orthorhombic calcium indium gallium oxide (Ca2InGaO5) (space group Cmc2_1, no. 36) by ML-HSE06 -> optical permittivity ε_opt 3.63